Surrogate-model predictions

crystal	space group	system	theory	remark	result
silicon	-	nearest-neighbour pair of an interstitial Cl atom and a single Pt atom replacing Si	ML-HSE06	shallow levels aren't counted	ε(0/-1) referenced to the valence band edge 0.93 eV
α-Al2O3	-	Mg_Al-W_Al complex	estimated HSE06	shallow levels aren't counted	transition level for +1/0 relative to the VBM 3.86 eV
CaF2	Fm-3m	Ag on Ca's site next to Hf on Ca's site	ML-estimated HSE06	shallow levels aren't counted	transition level above valence band (-1/-2) 9.16 eV
crystalline InGaZnO4, with Ga and Zn ordered in rows	-	nearest-neighbor pair of Mg replacing an In atom and F in place of one O atom	ML-HSE06	shallow levels aren't counted	+1/0 thermodynamic level (from VBM) 0.08 eV
zinc-blende CdTe	F-43m	nearest-neighbor pair of nitrogen substituting for tellurium and substitutional carbon on the tellurium sublattice	ML-HSE06	shallow levels aren't counted	transition level above valence band (+1/-1) 0.41 eV
monoclinic HfO2	P21/c	Ta occupying one Hf site in the first coordination shell of B on the Hf sublattice	ML-HSE06	shallow levels aren't counted	transition level above valence band (+1/0) 0.76 eV
rutile (TiO2)	-	nearest-neighbor pair of a C interstitial and Be replacing a Ti atom	surrogate HSE06	shallow levels aren't counted	location of ε(-2/-3) above the valence band edge 3.28 eV
hafnon, HfSiO4	-	interstitial Mn atom and Fe occupying one Hf site side by side	estimated HSE06	shallow levels aren't counted	transition level for -2/-3 relative to the VBM 6.65 eV
wurtzite AlN	-	nearest-neighbour pair of the Mn_Al substitutional defect and Cd substituting for Al	ML-HSE06	shallow levels aren't counted	0/-1 level relative to the VBM 1.84 eV
cuprite (Cu2O)	-	C on O's site next to P on Cu's site	estimated HSE06	shallow levels aren't counted	position of the +2/+1 level above the VBM 0.07 eV
4H-SiC	-	F substituting for Si next to Sc on the Si site	ML-estimated HSE06	shallow levels aren't counted	position of the -1/-2 level above the VBM 2.56 eV
α-quartz SiO2	P3221	interstitial Na adjacent to Cu at an interstitial site	ML-HSE06	shallow levels aren't counted	+3/+2 level, VBM-referenced 0.91 eV
rhombohedral LaAlO3	R-3c	one Li atom in place of a host La atom immediately neighbouring As on the Al sublattice	ML-estimated HSE06	shallow levels aren't counted	-2/-4 charge-state transition energy above the VBM 5.04 eV
monoclinic ZrO2	P21/c	interstitial Ni beside Y substituting for Zr	estimated HSE06	shallow levels aren't counted	E(0/-1) − E_VBM 3.41 eV
β-Ga2O3	C2/m	Ti_Ga-Ni_i pair	surrogate HSE06	shallow levels aren't counted	+2/+1 level, VBM-referenced 2.74 eV
B1 MgO	-	nearest-neighbour pair of the V_O defect and one F atom in place of a host O atom	ML-HSE06	shallow levels aren't counted	transition level for +1/0 relative to the VBM 6.43 eV
zinc-blende GaAs	F-43m	complex of a single Al atom replacing Ga and the Fe interstitial at nearest-neighbour separation	surrogate HSE06	shallow levels aren't counted	+1/0 level relative to the VBM 0.74 eV
rutile GeO2	-	Al on Ge's site next to K on Ge's site	ML-predicted HSE06	shallow levels aren't counted	transition level for -1/-2 relative to the VBM 1.34 eV
zinc-blende ZnSe	F-43m	single N interstitial paired with substitutional Cu on the Zn site at nearest-neighbour distance	ML-predicted HSE06	shallow levels aren't counted	+1/0 ionization level above the VBM 0.45 eV
zinc-blende AlAs	-	Ca_Al-O_i complex	ML-HSE06	shallow levels aren't counted	ε(0/-1) − E_V 0.39 eV
diamond	-	As atom occupying a C site next to Zr at a C site	ML-estimated HSE06	shallow levels aren't counted	ε(+2/+1) referenced to the valence band edge 0.67 eV
wurtzite GaN	P63mc	interstitial N beside a N atom occupying a Ga site	ML-HSE06	shallow levels aren't counted	(0/-1) level measured from the valence band maximum 2.43 eV
2H-MoS2	-	Be on Mo's site next to Ta on Mo's site	ML-HSE06	shallow levels aren't counted	-1/-2 thermodynamic level (from VBM) 0.76 eV
c-In2O3	-	B at a site normally held by In with Sr substituting for In as its nearest neighbour	ML-predicted HSE06	shallow levels aren't counted	0/-1 level relative to the VBM 1.2 eV
tetragonal SrTiO3	I4/mcm	Sb replacing a Ti atom beside substitutional Ag on the Ti sublattice	estimated HSE06	shallow levels aren't counted	position of the +2/+1 level above the VBM 0.39 eV
Ge-I	-	complex of substitutional Sn and interstitial vanadium	ML-predicted HSE06	shallow levels aren't counted	transition level above valence band (+2/+1) 0.25 eV
wurtzite BeO	P63mc	Cu on Be's site next to interstitial Cr	ML-estimated HSE06	shallow levels aren't counted	+2/+1 ionization level above the VBM 2.68 eV
sinoite (Si2N2O)	-	Te_O-H_i pair	ML-HSE06	shallow levels aren't counted	transition level above valence band (+2/+1) 0.19 eV
zinc-blende GaSb	-	sulfur replacing an antimony atom next to a Sc_Ga substitution	ML-predicted HSE06	shallow levels aren't counted	energy of the +1/-1 transition above the valence band top 0.68 eV